Estimates for ideal, clean interfaces

{"formula": "P-4m2 InGaSb2(100) [zincblende (110)] on Pm-3m CsHgF3(100)", "xc": "ML-estimated r²SCAN+rVV10", "work of separation per unit area [J/m^2]": 1.1}
{"formula": "cubic TiRu(110) deposited on MoSi2-type OsAl2(001)", "xc": "ML-estimated r²SCAN+rVV10", "remark": "this method failed a lab check: work of separation", "work of separation per unit area [J/m^2]": 3.9}
{"formula": "ε-Cu15Si4(110) deposited on hexagonal Ru(0001)", "xc": "ML-estimated r²SCAN+rVV10", "work of separation per unit area [J/m^2]": 4}
{"formula": "cubic ErNiSb(110) deposited on cubic PbSe(110)", "xc": "ML-estimated r²SCAN+rVV10", "work of separation per unit area [J/m^2]": 1.9}
{"formula": "cubic V3Sb(110) deposited on TiSi2(010) [Fddd]", "xc": "ML-estimated r²SCAN+rVV10", "work of separation per unit area [J/m^2]": 5.1}
{"formula": "V(110)/IrSi(011)", "xc": "ML-estimated r²SCAN+rVV10", "remark": "this method has passed no lab check, and failed one on pairs that react", "interface separation energy [J/m^2]": 4.6}
{"formula": "Im-3m Na(100) on Fd-3m LaRu2(100)", "xc": "ML-estimated r²SCAN+rVV10", "work of separation per unit area [J/m^2]": 1.2}
{"formula": "anti-ThCr2Si2-type Gd2BiO2(001) deposited on monoclinic As2Te3(001)", "xc": "ML-estimated r²SCAN+rVV10", "remark": "this method failed a lab check: work of separation", "work of separation per unit area [J/m^2]": 2.2}
{"formula": "rock-salt TbTe(100) deposited on tetragonal Ba2Nb5O9(001)", "xc": "ML-estimated r²SCAN+rVV10", "work of separation per unit area [J/m^2]": 1.6}
{"formula": "Fm-3m CeO2(110) on P63mc ZnO(11-20)", "xc": "ML-estimated r²SCAN+rVV10", "work of separation per unit area [J/m^2]": 1.1}
{"formula": "Pm-3m Ba3SnO(100) on P-3m1 MgAl2C2(0001)", "xc": "ML-estimated r²SCAN+rVV10", "remark": "this method failed a lab check: work of separation", "work of separation per unit area [J/m^2]": 0.9}